tetragonal Ir5Ta4Sr2Na16 in I4/mmm
functional: ML-r²SCAN
reflectance at 450 nm: 46.8 %

orthorhombic Ba4As in Fdd2
functional: ML-r2SCAN+rVV10
reflectance at 450 nm: 31.2 %

AuPdPtSb in F-43m
functional: ML-r²SCAN
reflectance at 450 nm: 53.0 %

monoclinic Zn2AgBi4Sb2Au12 in C2/m
functional: ML-r²SCAN
reflectance at 450 nm: 67.5 %